Machine-learning estimates, not calculations

3C-GaP, (C_Ga–Cd_Ga) defect complex; ML-HSE06; E_bind for C_Ga′ + Cd_Ga′ -> (C_Ga–Cd_Ga)′′ (energy released on pairing): 0.05 eV
4H-SiC, (As_Si–S_Si) defect complex; ML-predicted HSE06; E_bind for EF at the VBM (energy released on pairing): -0.97 eV
wurtzite GaN [P63mc], Mn on Ga's site next to Zn on Ga's site; surrogate HSE06; E_bind for neutral pair from neutral constituents (energy released on pairing): 1.19 eV
bixbyite In2O3, (B_In–Zr_In) defect complex; ML-predicted HSE06; E_bind for neutral pair from neutral constituents (energy released on pairing): 0.19 eV
2H-MoS2 [P63/mmc], (O_S–Na_i) defect complex; ML-estimated HSE06; E_bind for O_S^× + Na_i^• -> (O_S–Na_i)^• (energy released on pairing): 0.1 eV
alpha-quartz SiO2 [P3221], (K_i–K_i) defect complex; surrogate HSE06; E_bind for K_i^• + K_i^• -> (K_i–K_i)^•• (energy released on pairing): -0.95 eV
monoclinic ZrO2, (Ga_Zr–Mo_Zr) defect complex; ML-estimated HSE06; E_bind for EF at the CBM (energy released on pairing): -0.05 eV
2H-WSe2 [P63/mmc], B on W's site next to a vacancy of Se; ML-estimated HSE06; E_bind for B_W^× + V_Se^× -> (B_W–V_Se)^× (energy released on pairing): 1.14 eV
diamond cubic Si [Fd-3m], (As_Si–I_Si) defect complex; surrogate HSE06; E_bind for As_Si^• + I_Si^× -> (As_Si–I_Si)^• (energy released on pairing): 0.7 eV
HfO2 [Pca21], C on O's site next to Se on O's site; estimated HSE06; E_bind for EF at the CBM (energy released on pairing): 0.07 eV
cubic GaAs, (Se_As–V_Ga) defect complex; surrogate HSE06; E_bind for EF at the CBM (energy released on pairing): 1.41 eV
beta-Ga2O3 [C2/m], N on O's site next to Sb on Ga's site; ML-estimated HSE06; E_bind for neutral pair from neutral constituents (energy released on pairing): 1.76 eV
HfSiO4 [I41/amd], Sc on Si's site next to a vacancy of Hf; estimated HSE06; E_bind for Sc_Si′ + V_Hf′′ -> (Sc_Si–V_Hf)′′′ (energy released on pairing): 0.4 eV
fluorite CaF2, (S_F–Co_i) defect complex; surrogate HSE06; E_bind for S_F^× + Co_i^• -> (S_F–Co_i)^• (energy released on pairing): 1.47 eV
rutile TiO2 [P42/mnm], Mg on Ti's site next to Nb on Ti's site; ML-predicted HSE06; E_bind for Fermi level at the host's own trapped hole's level (energy released on pairing): 0.14 eV
rutile SnO2, (C_O–Li_Sn) defect complex; ML-HSE06; E_bind for neutral pair from neutral constituents (energy released on pairing): 7.66 eV
cuprite Cu2O, (Mg_Cu–Sr_Cu) defect complex; surrogate HSE06; E_bind for EF at the CBM (energy released on pairing): 0.48 eV
2H-AlN, (Mg_Al–Mn_Al) defect complex; ML-HSE06; E_bind for Mg_Al′ + Mn_Al^• -> (Mg_Al–Mn_Al)^× (energy released on pairing): 0.68 eV
h-BN, (Hf_B–S_N) defect complex; ML-estimated HSE06; E_bind for Hf_B′ + S_N^• -> (Hf_B–S_N)^× (energy released on pairing): 2.39 eV
zinc-blende InP [F-43m], (Al_In–Zr_In) defect complex; estimated HSE06; E_bind for neutral pair from neutral constituents (energy released on pairing): -0.04 eV
sapphire (Al2O3), (Cd_Al–Re_Al) defect complex; ML-predicted HSE06; E_bind for neutral pair from neutral constituents (energy released on pairing): 4.3 eV
wurtzite ZnO, (Ga_Zn–Hf_Zn) defect complex; surrogate HSE06; E_bind for Ga_Zn^• + Hf_Zn^•• -> (Ga_Zn–Hf_Zn)^••• (energy released on pairing): -0.87 eV
rutile GeO2, (Ga_Ge–Nb_Ge) defect complex; ML-predicted HSE06; E_bind for neutral pair from neutral constituents (energy released on pairing): 4.03 eV
hexagonal La2O3 [P-3m1], W on La's site next to interstitial O; surrogate HSE06; E_bind for W_La^× + O_i′′ -> (W_La–O_i)′′ (energy released on pairing): 0.61 eV
cubic Y2O3 [Ia-3], I on O's site next to interstitial C; ML-HSE06; E_bind for I_O^• + C_i′ -> (I_O–C_i)^× (energy released on pairing): 0.75 eV
cubic diamond (C), (Al_C–Pd_C) defect complex; ML-predicted HSE06; E_bind for Al_C^• + Pd_C^• -> (Al_C–Pd_C)^•• (energy released on pairing): 4.02 eV
CuAu-I ordered In0.5Ga0.5As [P-4m2], (Fe_In–V_Ga) defect complex, an ordered alloy; surrogate HSE06; E_bind for Fe_In^× + V_Ga′′ -> (Fe_In–V_Ga)′′ (energy released on pairing): 0.16 eV
beta-Si3N4 [P63/m], C on N's site next to Fe on Si's site; ML-HSE06; E_bind for neutral pair from neutral constituents (energy released on pairing): 1.22 eV
InGaZnO4 [P2/m], (La_Zn–Re_Zn) defect complex, an ordered alloy; estimated HSE06; E_bind for neutral pair from neutral constituents (energy released on pairing): -0.09 eV
cubic ZnSe, (Hf_Zn–P_Zn) defect complex; surrogate HSE06; E_bind for Hf_Zn^•• + P_Zn^• -> (Hf_Zn–P_Zn)^••• (energy released on pairing): -0.45 eV
zinc-blende AlAs [F-43m], (W_Al–V_Al) defect complex; ML-predicted HSE06; E_bind for neutral pair from neutral constituents (energy released on pairing): 2.35 eV
cubic ZnTe, (Cl_Te–Se_Te) defect complex; ML-predicted HSE06; E_bind for Cl_Te^• + Se_Te^× -> (Cl_Te–Se_Te)^• (energy released on pairing): 0.14 eV